Approximate values from a learned model for known or invented materials:

Formula & Space group & Case & Theory & Remark & Result \\
\hline
FeBiCl6 & C2/c & - & ML-HSE06 hybrid DFT & - & electronic contribution to the dielectric constant 4.1 \\
Ag & Fm-3m & dilute P solute & ML-r2SCAN meta-GGA & - & enthalpy of dissolution of the solute from its elemental form 0.8 eV \\
P$\bar{3}$m1 Ho$_{2}$O$_{2}$Se(0001) on a Pmc2$_{1}$ AlInN$_{2}$(110) [wurtzite (10-10)] substrate & - & - & ML-r2SCAN+rVV10 with HSE06 band edges & 4f levels left out & VBO (Ho$_{2}$O$_{2}$Se relative to AlInN$_{2}$) 0.9 eV \\
elpasolite Rb$_{2}$KYF$_{6}$ & Fm$\bar{3}$m & - & ML-r2SCAN and HSE06 & - & ε(0) 9 \\
a-Y$_{0.77}$Si$_{0.16}$Ta$_{0.07}$O$_{x}$N$_{y}$ (N/(N+O) = 0.15) & - & - & ML-HSE06 hybrid DFT & a learned potential made the glass & predicted energy gap including band tails 4.2 eV \\
La$_{12}$Co$_{13}$Sb$_{2}$Rh$_{13}$ & I4/mcm & - & ML-r2SCAN meta-GGA & - & plasma energy ħω_p 1.7 eV \\
Pm$\bar{3}$m ScRh$_{3}$(110) contact to Fm$\bar{3}$m MgO(100), coincidence cell 2 & - & - & ML-r2SCAN+rVV10 with HSE06 band edges & this method failed a lab check & n-type Schottky barrier height 3.1 eV \\
amorphous Hf46Ga26Ta17Si11 oxide & - & - & ML-r2SCAN with HSE06's shift & a learned potential made the glass; this method failed a lab check & predicted optical band gap (Tauc) 5.1 eV \\
Ca2Ir4AlGe3 & P-4m2 & - & ML-r2SCAN meta-GGA & - & resistivity ρ at 300 K 35 micro-ohm cm \\
InAs/InSb$_{0.1875}$P$_{0.8125}$ (substrate: GaSb(001)) & - & - & ML-HSE06+SOC & this method failed a lab check & CBO (InP$_{0.8125}$Sb$_{0.1875}$ relative to InAs) 0.4 eV \\
In$_{0.125}$Al$_{0.4375}$Ga$_{0.4375}$Sb/GaP$_{0.1875}$As$_{0.8125}$ (substrate: GaAs(001)) & - & - & ML-HSE06+SOC & this method failed a lab check & CBO (GaAs$_{0.8125}$P$_{0.1875}$ relative to In$_{0.125}$Al$_{0.4375}$Ga$_{0.4375}$Sb) 0.1 eV \\
Co$_{4}$Sb$_{2}$Ir$_{5}$Pd$_{3}$Rh$_{6}$ & P4/mmm & - & ML-r2SCAN meta-GGA & - & plasma energy ħω_p 3.8 eV \\